* Sb2O5 [C2/m, #12], migration of the O vacancy, ion charge: -2, path: the easiest: ML-r2SCAN on a learned potential's paths diffusion barrier 1.01 eV
* Cmc21 Ag2GeS3(100) covered by Fm-3m TiN(100): ML-r2SCAN+rVV10 with HSE06 band edges (remark: this method failed a lab check) n-type barrier height 0.08 eV
* CdBe3Po4 [I-42m, #121]: ML-r2SCAN+rVV10 ΔEf -0.16 eV atom⁻¹
* ordered Zn0.5Cd0.5GeP2 [I-42m, #121]: ML-HSE06 hybrid DFT estimated Eg 0.90 eV
* P21/c LaTaO4(001) deposited on P-3m1 SnSe2(0001): ML-r2SCAN+rVV10 with HSE06 band edges hole barrier from LaTaO4 into SnSe2 -0.48 eV
* Ba3Ca on amorphous HfO2: ML-r2SCAN meta-GGA (remark: a learned potential made the glass) rigid work of separation 2.49 J m⁻²
* Rh3Bi4Se [Pm, #6]: ML-r2SCAN+rVV10, quasi-harmonic to first order direction-averaged linear expansion coefficient αL(300 K) computed with the r2SCAN functional 11.5 ×10⁻⁶ K⁻¹
* InNbSe2S2 [I-4, #82], (101)-oriented surface: ML-r2SCAN meta-GGA ionization energy 6.12 eV
* BaP8 [P-1], Si on P's site, in the growth that favours it most: ML-r2SCAN with HSE06 band edges (remark: further charges may be stable) defect formation energy with EF halfway between the VBM and CBM 1.01 eV
* amorphous SiYScOxNy (Si:Y:Sc = 60:30:10, O:N = 95:5): ML-r2SCAN meta-GGA (remark: a learned potential made the glass) ΔEf -3.15 eV atom⁻¹
* Rh2Sn/c-BN(001) metal-semiconductor junction: ML-r2SCAN meta-GGA interfacial energy γ 4.62 J m⁻²
* InTaMoO7 [P-1], (100) surface: ML-r2SCAN+U E_surf 0.61 J m⁻²
* Ta2Se/1L MoS2 contact: ML-r2SCAN+rVV10 unrelaxed W_sep 0.35 J m⁻²
* cadmium in aluminum at 450 K: ML-r2SCAN meta-GGA free energy change per solute atom on segregation from the bulk to grain boundaries -0.39 eV
* TaCoSr2O6 [P63/mmc, #194], Sr-site K (K(Sr)): ML-HSE06 hybrid DFT (remark: further charges may be stable) charge-state transition level (+1/0) referenced to the VBM 0.27 eV
* C19H12ClN3O [P-1, #2]: ML-r2SCAN+rVV10 hole effective mass mh* 7.8 m0
* FeSi4As4 [P1, #1], H interstitial (H(i)), optimal growth conditions for forming the defect: ML-r2SCAN with HSE06 band edges (remark: further charges may be stable) defect formation energy with EF halfway between the VBM and CBM 1.24 eV
* Sr3As4 [Fdd2], Si on As's site: ML-HSE06 hybrid DFT (remark: further charges may be stable) acceptor ionization energy (0/-1) 0.66 eV
* Ba5Ge3C [P63/mcm, #193], (0001)-oriented surface: ML-r2SCAN meta-GGA electron work function 1.99 eV
* stack with a mixed oxide of scandium (75%) and germanium (25%) between amorphous SiO2 and amorphous HfO2: ML-r2SCAN meta-GGA (remark: a learned potential made the glass; this method failed a lab check; the HfO2 is largely crystalline) Vt shift -0.119 V
* PbSb2P2O10H2 [C2/m, #12], (010)-oriented surface, from the bulk band edges: ML-HSE06 hybrid DFT ionization energy 7.00 eV
* Zn3Li2K4Ge3Te12 [Pc, #7]: ML-r2SCAN meta-GGA (remark: without LO-TO splitting) highest optical phonon frequency at Γ 314 cm⁻¹
* TiSeO3F2 [P21/c, #14]: ML-r2SCAN meta-GGA ΔEf -2.37 eV atom⁻¹
* Ag6Zn12Sr3Cs8As4 [Fmm2, #42]: ML-r2SCAN meta-GGA plasma frequency 1.95 eV
* Zn3Ba2SbGe4 [P-4m2, #115]: ML-r2SCAN meta-GGA shear elastic modulus 29.1 GPa
* ordered Zr0.5Ti0.5Co6Ni [C2221, #20], (130)-oriented surface: ML-r2SCAN meta-GGA E_surf 2.43 J m⁻²
* amorphous Si–C–H (23 at.% Si, 39 at.% C and 38 at.% H, 2.379 g/cm3): ML-r2SCAN+rVV10 (remark: a learned potential made the glass) energy of formation 0.04 eV atom⁻¹
* monolayer HfS2 on Ga(010): ML-r2SCAN+rVV10 unrelaxed W_sep 0.63 J m⁻²
* Ta2Mg2YLaCa2O12 [P1, #1], La(i) diffusion, ion charge: 1, path: the easiest: ML-HSE06 on a learned potential's paths diffusion barrier 1.17 eV
* BiRhTe2 [Pbam]: ML-HSE06 hybrid DFT estimated Eg 0.00 eV
* I41/amd YPO4(100)/Fd-3m La2Zr2O7(110) stack: ML-r2SCAN+rVV10 (remark: this method failed a lab check) work of separation 0.93 J m⁻²
* RhZr3P7 [Pnma, #62], (100)-oriented surface: ML-RPBE adsorption energy of atomic hydrogen at the GGA-RPBE level -0.23 eV